β-In0.5Ga1.5O3/β-In0.25Ga1.75O3 on β-Al0.5Ga1.5O3(010) | an ML model of a dielectric-dependent hybrid + spin-orbit coupling (remark: this method failed a lab check) | hole barrier from the first layer into the second: 0.1 eV
bilayer CuCl(OH) | ML-r2SCAN+rVV10 (remark: this method failed a lab check) | work of separation: 0.45 J/m²
Cs2S2O3·H2O in C2/m | ML-r2SCAN meta-GGA (remark: without LO-TO splitting) | top optical phonon: 3592 cm⁻¹
Y6AlO4F13 in P-1 | ML-HSE06 hybrid DFT | estimated band gap: 7.6 eV
CaEuSc4O8 in P2_1/m | ML-r2SCAN meta-GGA | energy of formation: -3.7 eV per atom
amorphous SiO2-Al2O3-SrO (molar ratio 71.6:13.6:14.8) | ML-HSE06 hybrid DFT (remark: a learned potential made the glass) | estimated gap with tail states: 5.6 eV
Al2TiAu in Fm-3m, (1 1 0) face | ML-r2SCAN meta-GGA | work function: 4.4 eV
amorphous SnO2-La2O3-P2O5 (molar ratio 86.4:8.5:5.1) | ML-r2SCAN meta-GGA (remark: a learned potential made the glass) | static dielectric constant: 15
O-doped Ag at 600 K | ML-r2SCAN meta-GGA | free energy of segregation to grain boundaries: -0.4 eV
Ti2SnN in R3m | ML-r2SCAN meta-GGA | resistivity at 300 K: 21 μΩ cm
C10H8S2O6V2Zn in P-1 | ML-r2SCAN+rVV10 | estimated band gap: 1.9 eV
Li6ThZr2N6 in Cmm2 | ML-r2SCAN meta-GGA | shear modulus: 86 GPa
Sr4Ru2MoO12 in P-1, (-1 1 2) face | ML-r2SCAN meta-GGA | ionization potential: 5.4 eV
I4_1/amd Mo2N(001) grown on I-42d AgGaTe2(110) | ML-r2SCAN+rVV10 (remark: this method failed a lab check) | work of separation: 1.7 J/m²
SrCaZnP2 in Cmc2_1, aluminum on the zinc site (Al_Zn), in the growth that favours it most | ML-r2SCAN with HSE06 band edges (remark: further charges may be stable) | formation energy with Fermi level in mid gap: 0.2 eV
AlAs0.9375P0.0625/In0.5625Al0.4375P on Ge0.96875Sn0.03125(001) | ML-HSE06 + spin-orbit coupling (remark: this method failed a lab check) | hole barrier from the first layer into the second: 0.2 eV
Y4NbRu5 in P4/mmm | ML-r2SCAN meta-GGA | resistivity at 300 K: 9 μΩ cm
Ce7PdS5 in I-4m2 | ML-r2SCAN meta-GGA | plasma frequency: 1.6 eV
amorphous Si53Ni33Ge14 oxide | ML-r2SCAN with HSE06's shift (remark: a learned potential made the glass; this method failed a lab check) | estimated Tauc gap: 5.1 eV
amorphous Ge0.7Ta0.13Al0.09Mg0.08O1.8N0.09 | an ML model of a learned potential | density: 4.0 g/cm³
HfTa(PO4)3 in R3c | ML-rev-vdW-DF2 | estimated band gap: 3.8 eV
amorphous SnO2-Ga2O3-ZnO (molar ratio 60.2:20.5:19.3) | ML-r2SCAN+rVV10 (remark: a learned potential made the glass) | Young's modulus: 125 GPa
YInF6 in Fm-3m | ML-HSE06 hybrid DFT | electronic permittivity: 1.9
Y2Si2O7(110) covered by Ni(111) | ML-r2SCAN+rVV10 with HSE06 band edges | electron barrier: 2.6 eV